# Properties predicted by machine learning for possibly hypothetical materials

Calculations on the (101̄2) AlAt₃Cl₄Tl₄ surface (P6₃) with ML-r2SCAN+rVV10 yield a γ_surf of 0.2 J m-2.

With ML-r²SCAN, we obtain for the (10-17) surface of HgZnSeS (R3m) a γ_surf of 0.4 J m-2.

With ML-r2SCAN+rVV10, we obtain for the (11-20) surface of TeS3 (P3121) a γ_surf of 0.2 J m-2.

With ML-r²SCAN, we obtain for the (001) surface of PrNdMo2N6 (P21/m) a γ_surf of 0.9 J m-2.

Calculations on the (213̄1) GaLa₆O₁₂ surface (R3̄) with ML-r²SCAN yield a γ_surf of 0.7 J m-2.

Calculations on the (211) CuKMnO₅ surface (P2₁/c) with ML-r²SCAN yield a γ_surf of 0.3 J m-2.

With ML-r²SCAN, we obtain for the (10-2) surface of Li3Mn9Sn2O20 (P21) a γ_surf of 1.0 J m-2.

Calculations on the (221) AlLa₃ surface (Cmcm) with ML-r²SCAN yield a γ_surf of 0.8 J m-2.

Calculations on the (112̄0) Be₉Sn₄Te₁₃ surface (P3m1) with ML-r²SCAN yield a γ_surf of 0.3 J m-2.

With ML-r²SCAN, we obtain for the (001) HfIn surface (Pbcm) a γ_surf of 1.3 J m-2.

Calculations on the (111) K₄NbO₁₂Pa₂W surface (Fm3̄m) with ML-r²SCAN yield a γ_surf of 1.1 J m-2.

With ML-r²SCAN, we obtain for the (110) surface of NbMo (Imma) a γ_surf of 2.9 J m-2.

With ML-r²SCAN, we obtain for the (112) surface of CuIrP (P42/mmc) a γ_surf of 1.0 J m-2.

Calculations on the (100) Al₂CeSe₄ surface (P4/nnc) with ML-r2SCAN+rVV10 yield a γ_surf of 0.5 J m-2.

Calculations on the (112̄) AgSbTe₃ surface (P2₁/m) with ML-r2SCAN+rVV10 yield a γ_surf of 0.3 J m-2.

With ML-r²SCAN, we obtain for the (100) surface of Na2LiMg2Ga3 (P-4m2) a γ_surf of 0.6 J m-2.